Calculated results with some random noise added

Formula & Space group & System & Functional & Remark & Result \\
\hline
monoclinic zirconia & P21/c & Ge incorporated on the Zr sublattice (GeZr) & approximate HSE06 hybrid DFT & - & (0/2-) charge transition level above the VBM 4.14 eV \\
α-alumina & R-3c & Si incorporated on the Al sublattice neighboring La incorporated on the Al sublattice (SiAl–LaAl) & approximate HSE06 hybrid DFT & - & (2+/+) charge transition level above the VBM 0.7 eV \\
β-Ga2O3 & C2/m & Zn on Ga's site next to a vacancy of Ga & approximate HSE06 hybrid DFT & Zn_Ga–v_Ga(+2) can rearrange into a lower defect; the host may rearrange around Zn_Ga–v_Ga(+2); Zn_Ga–v_Ga(+1) can rearrange into a lower defect; the host may rearrange around Zn_Ga–v_Ga(+1); Zn_Ga–v_Ga can rearrange into a lower defect & (2+/+) charge transition level above the VBM 0.39 eV \\
2H-molybdenum disulfide & P63/mmc & missing S atom neighboring C incorporated on the S sublattice (VS–CS) & approximate HSE06 hybrid DFT & - & Eb for (C_S-v_S)⁰ from C_S⁰ + v_S⁰ (positive if bound) 1.69 eV \\
rhombohedral lanthanum aluminate & R-3c & interstitial H atom neighboring a missing La atom (H_i–v_La) & approximate HSE06 hybrid DFT & the host may rearrange around v_La–H_i(+1); the host may rearrange around v_La–H_i(0) & (+/0) charge transition level above the VBM 0.53 eV \\
Si (silicon) & - & Si interstitial neighboring substitutional Zn (Si_i–Zn_Si) & approximate HSE06 hybrid DFT & Zn_Si–Si_i(0) has rearranged away from the named sites & Eb for neutral defects (positive if bound) 4.16 eV \\
c-indium oxide & - & interstitial F atom neighboring Ga incorporated on the In sublattice (F_i–Ga_In) & approximate HSE06 hybrid DFT & Ga_In–F_i can rearrange into a lower defect; F_i can rearrange into a lower defect & Eb for neutral defects (positive if bound) -0.03 eV \\
BeO & P63mc & Pd migration by the interstitial mechanism, wurtzite, charge +2 & approximate HSE06 hybrid DFT & - & Em (3D) 1.08 eV \\
α-tin monoxide & - & Y incorporated on the Sn sublattice neighboring In incorporated on the Sn sublattice (YSn–InSn) & approximate HSE06 hybrid DFT & - & Eb for n-type limit, EF = Ec (positive if bound) 0.43 eV \\
4H-silicon carbide & P63mc & missing Si atom neighboring vanadium incorporated on the Si sublattice & approximate HSE06 hybrid DFT & vanadium_Si–v_Si(-4) may not be converged; vanadium_Si–v_Si can rearrange into a lower defect & (3-/4-) charge transition level above the VBM 3.04 eV \\
baddeleyite-type hafnium oxide & - & missing O atom neighboring Al incorporated on the Hf sublattice (VO–AlHf) & approximate HSE06 hybrid DFT & - & Eb for (Al_Hf-v_O)⁰ from Al_Hf⁻ + v_O⁺ (positive if bound) 0.83 eV \\
h-boron nitride & P63/mmc & missing B atom neighboring C incorporated on the N sublattice (VB–CN) & approximate HSE06 hybrid DFT & C_N–v_B(+2) can rearrange into a lower defect; C_N–v_B can rearrange into a lower defect; v_B can rearrange into a lower defect & Eb for p-type limit, EF = Ev (positive if bound) 7.17 eV \\